Machine-learning estimates for materials that may not exist (not first-principles results).

a ZnBe2Se3(001) slab in P4_2/mnm was studied in ML-r²SCAN+rVV10, where its surface energy equals 0.7 J/m2.
an YO(031) slab in Pmmn was studied in ML-r2SCAN, where its surface energy equals 0.9 J/m2.
The (0001) surface of Ni3Cu in R-3m was studied in ML-r2SCAN, where its surface energy equals 1.9 J/m2.
Within ML-r²SCAN+D4, a PtS2(0001) slab in R-3m is found to have a surface energy of 0.1 J/m2.
Within ML-r2SCAN, the (101) surface of Ga3O4F in C2/m is found to have a surface energy of 0.8 J/m2.
Within ML-r²SCAN+rVV10, a HgCd5Te2Se4(021) slab in C2 is found to have a surface energy of 0.4 J/m2.
Within ML-r2SCAN, an Y6CuZn5(100) slab in Immm is found to have a surface energy of 1.2 J/m2.
Within ML-r²SCAN+rVV10, a GaMn2Sb(010) slab in Pmmn is found to have a surface energy of 0.9 J/m2.
Within ML-r2SCAN, a Ba4ZrN4(001) slab in Pm is found to have a surface energy of 0.5 J/m2.
Within ML-r²SCAN+rVV10, a CaCd2Te3(111) slab in P2/m is found to have a surface energy of 0.4 J/m2.
The (111) surface of Th3TiO8 in Pm-3m was studied in ML-r2SCAN, where its surface energy equals 0.9 J/m2.
a Fe6Ni5Sn5(100) slab in C2/m was studied in ML-r2SCAN, where its surface energy equals 1.2 J/m2.